Within ML-r²SCAN with HSE06 band edges, the Nb3Rh–GaN (10-10) interface (remark: this method failed a lab check) is found to have a hole injection barrier of 2.34 eV.
the VPd2–ZnO (0001) interface was studied in ML-r²SCAN with HSE06 band edges (remark: this method failed a lab check), where its hole injection barrier equals 2.94 eV.
Within ML-r²SCAN with HSE06 band edges, ErBi on In2AsP(001) (remark: this method failed a lab check; 4f levels left out) is found to have a hole injection barrier of 0.98 eV.
Ta3Sn on 6H-SiC(000-1) was studied in ML-r²SCAN with HSE06 band edges (remark: this method failed a lab check), where its hole injection barrier equals 1.77 eV.
the Ti3Cu4–CdSe (0001) interface was studied in ML-r²SCAN with HSE06 band edges (remark: this method failed a lab check), where its hole injection barrier equals 1.90 eV.
Within ML-r²SCAN with HSE06 band edges, the Pd5In3–ZnO (10-10) interface (remark: this method failed a lab check) is found to have a hole injection barrier of 2.32 eV.
the Ni2In–Cd2SeTe (110) interface was studied in ML-r²SCAN with HSE06 band edges (remark: this method failed a lab check), where its hole injection barrier equals 1.12 eV.
Within ML-r²SCAN with HSE06 band edges, TiIr on ZnTe(110) (remark: this method failed a lab check) is found to have a hole injection barrier of 1.03 eV.